Machine-learning estimates, not calculations

According to estimated r²SCAN+rVV10, LaCuO3(11-20) [R-3c]/LiO(11-20) [P6_3/mmc] (remark: this method failed a lab check: work of separation) has a work of separation of 1.9 J/m².

At the estimated r²SCAN+rVV10 level, P63/mmc WB2(0001) on Pnma PtSi(011) shows a work of separation of 4 J/m².